# Surrogate-model predictions for known or invented materials

## Ir3Rh on amorphous ZrO2
ML-r²SCAN results
remark: a learned potential made the glass
unrelaxed work of separation: 1.8 J/m²

## amorphous ZrO2 covered by BeTa, with 7 interfacial O atoms per nm²
ML-r²SCAN results
remark: a learned potential made the glass
unrelaxed work of separation: 2.9 J/m²

## amorphous HfSiO4 covered by CoIr
ML-r²SCAN results
remark: a learned potential made the glass
unrelaxed work of separation: 1.1 J/m²

## amorphous Al2O3 covered by TaV, with 4.5 interfacial O atoms per nm²
ML-r²SCAN results
remark: a learned potential made the glass
unrelaxed work of separation: 2.3 J/m²

## amorphous Al2O3 covered by MoSb
ML-r²SCAN results
remark: a learned potential made the glass
unrelaxed work of separation: 0.3 J/m²

## amorphous HfO2 covered by crystalline Mo3Zn
ML-r²SCAN results
remark: a learned potential made the glass
unrelaxed work of separation: 2.2 J/m²

## amorphous SiO2 covered by PdW
ML-r²SCAN results
remark: a learned potential made the glass
unrelaxed work of separation: 0.5 J/m²

## amorphous HfO2 covered by Mg3Be
ML-r²SCAN results
remark: a learned potential made the glass
unrelaxed work of separation: 2.0 J/m²

## amorphous Al2O3 covered by PtRe
ML-r²SCAN results
remark: a learned potential made the glass
unrelaxed work of separation: 1.5 J/m²

## largely disordered CrHf on amorphous HfO2
ML-r²SCAN results
remark: a learned potential made the glass
unrelaxed work of separation: 4.2 J/m²

## Mn3Ti on amorphous Al2O3
ML-r²SCAN results
remark: a learned potential made the glass
unrelaxed work of separation: 3.0 J/m²

## amorphous Al2O3 covered by largely disordered CrHf, with 7 interfacial O atoms per nm²
ML-r²SCAN results
remark: a learned potential made the glass
unrelaxed work of separation: 2.9 J/m²

## Nb3Ti on amorphous HfO2 with 4.5 O/nm² between them
ML-r²SCAN results
remark: a learned potential made the glass
unrelaxed work of separation: 3.3 J/m²

## Ba3Ca on amorphous Al2O3
ML-r²SCAN results
remark: a learned potential made the glass
unrelaxed work of separation: 2.5 J/m²

## amorphous ZrO2 covered by largely disordered Zr3Cu
ML-r²SCAN results
remark: a learned potential made the glass
unrelaxed work of separation: 4.3 J/m²

## amorphous ZrO2 covered by Be3Ti
ML-r²SCAN results
remark: a learned potential made the glass
unrelaxed work of separation: 3.7 J/m²

## amorphous Al2O3 covered by CuAu, with 4.5 interfacial O atoms per nm²
ML-r²SCAN results
remark: a learned potential made the glass
unrelaxed work of separation: 2.3 J/m²

## amorphous HfSiO4 covered by crystalline TaMoN2, with 4.5 interfacial O atoms per nm²
ML-r²SCAN results
remark: a learned potential made the glass
unrelaxed work of separation: 2.8 J/m²

## amorphous HfO2 covered by MgOs
ML-r²SCAN results
remark: a learned potential made the glass
unrelaxed work of separation: 2.3 J/m²

## Zr3Ta on amorphous HfO2
ML-r²SCAN results
remark: a learned potential made the glass
unrelaxed work of separation: 3.7 J/m²

## In3Sn on amorphous HfO2 with 4.5 O/nm² between them
ML-r²SCAN results
remark: a learned potential made the glass
unrelaxed work of separation: 2.5 J/m²

## Cu3Nb on amorphous SiO2
ML-r²SCAN results
remark: a learned potential made the glass
unrelaxed work of separation: 0.5 J/m²

## amorphous HfO2 covered by crystalline NbRh, with 4.5 interfacial O atoms per nm²
ML-r²SCAN results
remark: a learned potential made the glass
unrelaxed work of separation: 3.6 J/m²

## amorphous ZrO2 covered by crystalline Re3Nb, with 2 interfacial O atoms per nm²
ML-r²SCAN results
remark: a learned potential made the glass
unrelaxed work of separation: 3.2 J/m²

## amorphous Al2O3 covered by IrRu
ML-r²SCAN results
remark: a learned potential made the glass
unrelaxed work of separation: 1.6 J/m²

## amorphous ZrO2 covered by largely disordered Mo3La, with 4.5 interfacial O atoms per nm²
ML-r²SCAN results
remark: a learned potential made the glass
unrelaxed work of separation: 3.7 J/m²

## CoIr on amorphous SiO2
ML-r²SCAN results
remark: a learned potential made the glass
unrelaxed work of separation: 0.8 J/m²

## amorphous ZrO2 covered by Tc3Ir, with 4.5 interfacial O atoms per nm²
ML-r²SCAN results
remark: a learned potential made the glass
unrelaxed work of separation: 2.8 J/m²

## amorphous HfSiO4 covered by GaPt, with 7 interfacial O atoms per nm²
ML-r²SCAN results
remark: a learned potential made the glass
unrelaxed work of separation: 1.9 J/m²

## largely disordered Tl on amorphous Al2O3
ML-r²SCAN results
remark: a learned potential made the glass
unrelaxed work of separation: 0.3 J/m²

## amorphous HfO2 covered by MnRu
ML-r²SCAN results
remark: a learned potential made the glass
unrelaxed work of separation: 2.2 J/m²

## amorphous ZrO2 covered by crystalline IrRu
ML-r²SCAN results
remark: a learned potential made the glass
unrelaxed work of separation: 1.6 J/m²